ML-r2SCAN+rVV10 gives the PdTe2/single-layer SnS2 junction an energy per unit area to separate the interface into unrelaxed slabs of 0.24 J m⁻².
ML-r2SCAN predicts that the (100) GaLiO2 surface in I41/amd has a specific surface energy of 0.92 J m⁻².
ML-r2SCAN predicts that ruthenium dissolved at low concentration in A15 Cr has an E_sol relative to the pure solute element of 0.43 eV.
ML-r2SCAN gives Cs2Nb2O7Sr in I4/mmm a hole effective mass of 3.5 m0.
ML-r2SCAN predicts that InGaAs2(001) covered by VZn3 has an interfacial energy of 0.79 J m⁻².
ML-r2SCAN predicts that Zn0.87In0.07Sn0.06O1.09 glass (remark: a learned potential made the glass) has a static k value of 13.0.
ML-r2SCAN+rVV10 gives C5H4O2N2 in P21 a B_0 of 15.1 GPa.
ML-r2SCAN+rVV10 predicts that the (10-14) N2RbTa surface in R-3m has an ionisation energy of 2.97 eV.
ML-r2SCAN gives the (001) surface of BaTe2O5 in Pbcn an ionisation energy of 5.36 eV.
ML-r2SCAN+rVV10 with HSE06 band edges gives Re(0001)/HfSiO4(101) a Schottky barrier Φ_n of 3.54 eV.
ML-r2SCAN gives MgScY14 in Amm2 a plasma energy of 1.39 eV.
ML-HSE06 predicts that Al2In2SSe4Te in I41md has an electronic contribution to the dielectric constant of 5.33.